Estimates, from a fitted model

Columns: ML-estimated enthalpy of formation [eV/atom]; ML-estimated Youngs modulus [GPa]; ML-estimated mean atomic volume [Å^3]
ScAsSe: -1.36 120 19.7
Cl6 Fe1 I3: -0.54 15 31
In1 Te3: -0.24 30 33
Al1 Pr1 Se3: -1.66 70 25
As2F6: -2.19 17 16.5
Ca1 Mn1 O8 V2: -2.49 100 12.8
N1 Zr2 (Fd-3m): -1.40 220 16.0
Cl4 Pd1 Rb2: -1.65 18 32